At the ML-r2SCAN+rVV10 and r2SCAN level, CdIn$_{2}$Se$_{3}$S (P1) shows a highest figure of merit for piezoelectric energy harvesting of 0.98 GPa.
At the ML-r²SCAN level, ordered Ga$_{0.5}$Al$_{0.5}$SiAs (Pmn2$_{1}$) shows a highest figure of merit for piezoelectric energy harvesting of 0.19 GPa.
According to ML-r2SCAN+U and HSE06, ZnPdSnF$_{6}$ (P312) has a highest figure of merit for piezoelectric energy harvesting of 2.00 GPa.
At the ML-PBEsol+U level, Sc$_{2}$MnMgO$_{6}$ (R3) shows a highest figure of merit for piezoelectric energy harvesting of 1.89 GPa.
At the ML-r²SCAN level, BiTiVO$_{6}$ (P1) shows a highest figure of merit for piezoelectric energy harvesting of 1.43 GPa.
At the ML-r²SCAN level, V8BrO16F7 (P-6) shows a highest figure of merit for piezoelectric energy harvesting of 1.87 GPa.
At the ML-r²SCAN level, Cd$_{5}$OTe$_{4}$ (I$\bar{4}$m2) shows a highest figure of merit for piezoelectric energy harvesting of 0.52 GPa.
At the ML-r2SCAN+rVV10 and r2SCAN level, SrP (P$\bar{6}$2m) shows a highest figure of merit for piezoelectric energy harvesting of 0.22 GPa.
At the ML-r2SCAN+U and HSE06 level, NiCO$_{4}$ (P2$_{1}$) shows a highest figure of merit for piezoelectric energy harvesting of 0.54 GPa.
At the ML-r²SCAN level, BaSrScAlO5 (Ima2) shows a highest figure of merit for piezoelectric energy harvesting of 2.99 GPa.
According to ML-r2SCAN+rVV10 and r2SCAN, AgCa$_{2}$GaSe$_{4}$ (I$\bar{4}$2m) has a highest figure of merit for piezoelectric energy harvesting of 9.89 GPa.
According to ML-r2SCAN and HSE06, CsVP$_{2}$S$_{7}$ (C2) has a highest figure of merit for piezoelectric energy harvesting of 1.50 GPa.
At the ML-r2SCAN+U and HSE06 level, Ca$_{12}$YGe$_{3}$O$_{32}$ (P2$_{1}$) shows a highest figure of merit for piezoelectric energy harvesting of 1.03 GPa.
According to ML-r²SCAN, MgTiO$_{3}$ (P321) has a highest figure of merit for piezoelectric energy harvesting of 1.33 GPa.
According to ML-r²SCAN, YCuCdAs$_{2}$ (P3m1) has a highest figure of merit for piezoelectric energy harvesting of 2.48 GPa.